Machine-learning estimates, not calculations

Q: What does ML-HSE06 give for a complex of the Si_Ga substitutional defect and Mo on the Ga sublattice at nearest-neighbour separation in zinc-blende GaAs?
A: The pair binding energy for a Fermi level at the conduction band's bottom is 0.35 eV.

Task: estimate the estimated HSE06 result for a complex of substitutional Li on the Ge site and an empty O lattice site at nearest-neighbour separation in quartz-type GeO2.
Answer: neutral complex dissociation energy 4.28 eV

Task: estimate the ML-predicted HSE06 result for substitutional Fe on the Ce site next to the C-on-O substitution in fluorite CeO2.
Answer: stabilization energy of the pair in C_O(-1) + Fe_Ce(-1) → C_O–Fe_Ce(-2) 1.45 eV

Q: What does ML-estimated HSE06 give for As occupying one Si site and an interstitial Mn atom side by side in β-Si3N4?
A: The binding energy of the neutral pair is 2.33 eV.

Task: estimate the ML-estimated HSE06 result for a single Ag atom replacing In in the first coordination shell of F at a site normally held by As in CuAu-I ordered InGaAs2 (an ordered alloy).
Answer: binding energy (positive if they attract) (Ag_In(-2) + F_As(+2) → Ag_In–F_As(0)) 1.76 eV

Q: What does surrogate HSE06 give for a single W atom replacing B with the O-on-N substitution as its nearest neighbour in cubic BN?
A: The energy released by the reaction O_N(+1) + W_B(0) → O_N–W_B(+1) is 1.22 eV.

Task: estimate the ML-predicted HSE06 result for a nearest-neighbor pair of oxygen at a silicon site and a Ca_Si substitution in α-quartz SiO2 [P3221].
Answer: binding energy evaluated at mid-gap 1.93 eV

Task: estimate the ML-HSE06 result for the P_Sn-S_O pair in tetragonal SnO.
Answer: complex binding energy, P_Sn(-1) + S_O(0) → P_Sn–S_O(-1) 0.39 eV

Task: estimate the ML-predicted HSE06 result for a single Cl interstitial next to one Au atom in place of a host Si atom in silicon.
Answer: binding energy (positive if they attract) (between neutral defects) 1.64 eV

Q: What does estimated HSE06 give for the Fe_i defect in the first coordination shell of Hf at an interstitial site in monoclinic HfO2?
A: The complex binding energy with E_F at mid-gap is -0.34 eV.

Task: estimate the ML-predicted HSE06 result for a vacancy of O next to interstitial Co in m-ZrO2.
Answer: binding energy (positive if they attract) (v_O(+1) + Co_i(0) → v_O–Co_i(+1)) 1.01 eV

Q: What does ML-estimated HSE06 give for a complex of As at a N site and Lu substituting for Ga in wurtzite GaN [P63mc]?
A: The E_B (neutral) is -0.36 eV.

Q: What does surrogate HSE06 give for B on Al's site next to C on Al's site in α-Al2O3?
A: The binding energy of the complex formed via B_Al(0) + C_Al(+1) → B_Al–C_Al(+1) is 0.98 eV.

Q: What does surrogate HSE06 give for an In atom occupying a Mg site next to Sr substituting for Mg in rock-salt MgO?
A: The binding energy at E_F = the valence band's top is -0.26 eV.

Q: What does ML-HSE06 give for the Ti_Si-Zn_Si complex in 4H-SiC?
A: The charge-conserving binding energy for Ti_Si(0) + Zn_Si(-2) → Ti_Si–Zn_Si(-2) is 0.18 eV.

Task: estimate the ML-HSE06 result for C on O's site next to Ca on Ti's site in rutile TiO2.
Answer: binding energy associated with C_O(+2) + Ca_Ti(-2) → C_O–Ca_Ti(0) 0.46 eV

Q: What does estimated HSE06 give for Zn substituting for In in the first coordination shell of one I atom in place of a host O atom in bixbyite In2O3?
A: The E_B (neutral) is 3.05 eV.

Q: What does surrogate HSE06 give for Li on the Ga sublattice with the Mn_i defect as its nearest neighbour in β-Ga2O3?
A: The energy released by the reaction Li_Ga(0) + Mn_i(+2) → Li_Ga–Mn_i(+2) is 2.95 eV.

Task: estimate the surrogate HSE06 result for the nearest-neighbour pair of a single Ga atom replacing Zn and the Mn_i defect in wurtzite ZnO.
Answer: binding energy of the pair in charge state +2 -0.52 eV

Task: estimate the estimated HSE06 result for Si on S's site next to interstitial N in zinc-blende ZnS.
Answer: binding energy (positive if they attract) (Fermi level at the valence band's top) 1.52 eV

Q: What does surrogate HSE06 give for Nb on Sn's site next to Ti on Sn's site in rutile SnO2 [P42/mnm]?
A: The binding energy (positive if they attract) (Nb_Sn(+1) + Ti_Sn(0) → Nb_Sn–Ti_Sn(+1)) is 0.17 eV.

Task: estimate the estimated HSE06 result for the N-on-Ge substitution paired with an extra F atom between lattice sites at nearest-neighbour distance in zinc-blende SiGe [F-43m] (an ordered alloy).
Answer: association energy for N_Ge(+1) + F_i(-1) → N_Ge–F_i(0) 1.33 eV

Q: What does ML-HSE06 give for Sn at a site normally held by La next to a single Be atom replacing Al in rhombohedral LaAlO3?
A: The binding energy evaluated at the valence band's top is 0.06 eV.

Task: estimate the ML-HSE06 result for one Cu atom in an interstitial position in the first coordination shell of substitutional Be on the C site in C [Fd-3m].
Answer: binding energy at E_F = the conduction band's bottom 1.3 eV